Output of a DFT surrogate.

We ran ML-DFT-PBEsol on tetragonal W4AlNi(211) surface (P4/mcc, No. 124) and found that its E_vac − E_F is 4.65 eV.
When trigonal NbMoC (P3m1, No. 156) is calculated with ML-DFT (r2SCAN), the shear modulus of elasticity is 138 GPa.
We ran ML-r2SCAN with HSE06 band edges on the CaBi2/ZnO (10-10) contact (remark: this method failed a lab check) and found that its n-type barrier height is -0.25 eV.
When a-La0.42Hf0.35Zr0.23O1.79 is calculated with ML-r2SCAN with HSE06's shift (remark: a learned potential made the glass; this method failed a lab check), the predicted Tauc band gap is 5.32 eV.
When monolayer Bi2Se3 on Pt3Sn(111) is calculated with ML-r2SCAN+rVV10 with HSE06 band edges (remark: this method failed a lab check), the n-type barrier height is -0.54 eV.
When bilayer MnAsS4 is calculated with ML-r2SCAN+rVV10 (remark: this method failed a lab check), the W_sep is 0.296 J/m².
We ran ML-DFT (r2SCAN) on Zn2In3Fe3Cu12Ni12 (I-42m) and found that its formation energy is -0.03 eV atom⁻¹.
When a-Hf0.83Mg0.08Si0.06Al0.03O1.905 is calculated with ML-r2SCAN+rVV10 (remark: a learned potential made the glass), the mass density ρ_m is 8.61 g/cm3.